{"formula": "cubic Mo3Ge(110)/cubic LaN(100)", "xc": "ML-r²SCAN+rVV10 with HSE06 band edges", "remark": "this method failed a lab check", "barrier height ΦBn [eV]": -0.48}
{"formula": "I4/mmm MoSi2(110) on I-42m Cu2CdGeSe4(001)", "xc": "ML-r²SCAN+rVV10 with HSE06 band edges", "remark": "this method failed a lab check", "barrier height ΦBn [eV]": 0.08}
{"formula": "cubic ThN(100)/orthorhombic Si2N2O(110)", "xc": "ML-r²SCAN+rVV10 with HSE06 band edges", "remark": "this method failed a lab check", "barrier height ΦBn [eV]": 3.08}
{"formula": "fcc Cu(100)/tetragonal Cu2CdSnS4(001)", "xc": "ML-r²SCAN+rVV10 with HSE06 band edges", "remark": "this method failed a lab check", "barrier height ΦBn [eV]": 0.16}
{"formula": "cubic PtAl(100)/α-Zn2SiO4(11-20)", "xc": "ML-r²SCAN+rVV10 with HSE06 band edges", "remark": "this method failed a lab check", "barrier height ΦBn [eV]": 1.50}
{"formula": "delafossite PtCoO2(01-12)/cubic BAs(110)", "xc": "ML-r²SCAN+rVV10 with HSE06 band edges", "remark": "this method failed a lab check", "barrier height ΦBn [eV]": 1.22}
{"formula": "body-centered cubic Mo(110)/rhombohedral KPrO2(0001)", "xc": "ML-r²SCAN+rVV10 with HSE06 band edges", "remark": "this method failed a lab check; 4f levels left out", "barrier height ΦBn [eV]": 4.28}
{"formula": "I41md NbAs(001) on Fd-3m C(111)", "xc": "ML-r²SCAN+rVV10 with HSE06 band edges", "remark": "this method failed a lab check", "barrier height ΦBn [eV]": 4.31}
{"formula": "P6/mmm AlB2(10-11) on Fm-3m LiF(100)", "xc": "ML-r²SCAN+rVV10 with HSE06 band edges", "remark": "this method failed a lab check", "barrier height ΦBn [eV]": 5.44}
{"formula": "L12 ScRh3(100)/HfH2(001) (P4_2/nmc)", "xc": "ML-r²SCAN+rVV10 with HSE06 band edges", "remark": "this method failed a lab check", "barrier height ΦBn [eV]": 0.89}
{"formula": "cubic YPd3(110)/hexagonal SrAgP(10-10)", "xc": "ML-r²SCAN+rVV10 with HSE06 band edges", "remark": "this method failed a lab check", "barrier height ΦBn [eV]": 1.00}
{"formula": "P4/nmm ZrSiS(001) on P-3m1 Ge2Sb2Te5(0001)", "xc": "ML-r²SCAN+rVV10 with HSE06 band edges", "remark": "this method failed a lab check", "barrier height ΦBn [eV]": 0.25}
{"formula": "P63/mmc Zr(0001) on R3m InGaZnO4(11-20)", "xc": "ML-r²SCAN+rVV10 with HSE06 band edges", "remark": "this method failed a lab check", "barrier height ΦBn [eV]": -0.20}
{"formula": "cubic HfRu(110)/orthorhombic Bi2S3(100)", "xc": "ML-r²SCAN+rVV10 with HSE06 band edges", "remark": "this method failed a lab check", "barrier height ΦBn [eV]": 0.01}
{"formula": "pyrite CoS2(100)/cubic PbSe(100)", "xc": "ML-r²SCAN+rVV10 with HSE06 band edges", "remark": "this method failed a lab check", "barrier height ΦBn [eV]": 0.10}
{"formula": "hexagonal Ru(10-10)/orthorhombic LaBO3(101)", "xc": "ML-r²SCAN+rVV10 with HSE06 band edges", "remark": "this method failed a lab check", "barrier height ΦBn [eV]": 3.01}
{"formula": "orthorhombic CaAg(010)/monoclinic Nb2O5(001)", "xc": "ML-r²SCAN+rVV10 with HSE06 band edges", "remark": "this method failed a lab check", "barrier height ΦBn [eV]": 0.29}
{"formula": "P-31m Ta2N(11-2-1) on I4mm Pb2ZrTiO6(100) [perovskite (110)]", "xc": "ML-r²SCAN+rVV10 with HSE06 band edges", "remark": "this method failed a lab check", "barrier height ΦBn [eV]": 0.67}
{"formula": "cubic YB6(110)/tetragonal CuGaSe2(101)", "xc": "ML-r²SCAN+rVV10 with HSE06 band edges", "remark": "this method failed a lab check", "barrier height ΦBn [eV]": 0.52}
{"formula": "C49 HfGe2(010)/trigonal Si3N4(10-10)", "xc": "ML-r²SCAN+rVV10 with HSE06 band edges", "remark": "this method failed a lab check", "barrier height ΦBn [eV]": 3.81}
{"formula": "orthorhombic ZrGe2(001)/monoclinic ZnSiO3(100)", "xc": "ML-r²SCAN+rVV10 with HSE06 band edges", "remark": "this method failed a lab check", "barrier height ΦBn [eV]": 1.95}
{"formula": "hexagonal TaSi2(10-10)/wurtz-stannite AgCd2GaS4(100)", "xc": "ML-r²SCAN+rVV10 with HSE06 band edges", "remark": "this method failed a lab check", "barrier height ΦBn [eV]": 0.51}
{"formula": "C11b TaNi2(001)/hexagonal SrIn2P2(0001)", "xc": "ML-r²SCAN+rVV10 with HSE06 band edges", "remark": "this method failed a lab check", "barrier height ΦBn [eV]": 0.93}
{"formula": "P-3m1 Ta2C(10-10) on Fm-3m CrN(100)", "xc": "ML-r²SCAN+rVV10 with HSE06 band edges", "remark": "this method failed a lab check", "barrier height ΦBn [eV]": 0.43}
{"formula": "Fm-3m Pt(100) on Cmce LaOS(110), fit 2", "xc": "ML-r²SCAN+rVV10 with HSE06 band edges", "remark": "this method failed a lab check", "barrier height ΦBn [eV]": 2.22}
{"formula": "Fm-3m YP(100) on Pnma TaVO5(100)", "xc": "ML-r²SCAN+rVV10 with HSE06 band edges", "remark": "this method failed a lab check", "barrier height ΦBn [eV]": 0.05}
{"formula": "rhombohedral Sb(0001)/orthorhombic MgSiN2(010)", "xc": "ML-r²SCAN+rVV10 with HSE06 band edges", "remark": "this method failed a lab check", "barrier height ΦBn [eV]": 3.16}
{"formula": "hexagonal NiAs(10-10)/orthorhombic antiperovskite Ba3GeO(010)", "xc": "ML-r²SCAN+rVV10 with HSE06 band edges", "remark": "this method failed a lab check", "barrier height ΦBn [eV]": 0.69}
{"formula": "tetragonal TaO2(100)/tetragonal CuGaS2(110)", "xc": "ML-r²SCAN+rVV10 with HSE06 band edges", "remark": "this method failed a lab check", "barrier height ΦBn [eV]": 0.87}
{"formula": "cubic SrPd2(100)/tetragonal AgAlS2(101)", "xc": "ML-r²SCAN+rVV10 with HSE06 band edges", "remark": "this method failed a lab check", "barrier height ΦBn [eV]": 1.15}
{"formula": "TiSi2(001) (Fddd)/tetragonal Bi2O2Se(101)", "xc": "ML-r²SCAN+rVV10 with HSE06 band edges", "remark": "this method failed a lab check", "barrier height ΦBn [eV]": -0.62}
{"formula": "cubic CoAl(110)/cubic InSb(110)", "xc": "ML-r²SCAN+rVV10 with HSE06 band edges", "remark": "this method failed a lab check", "barrier height ΦBn [eV]": -0.38}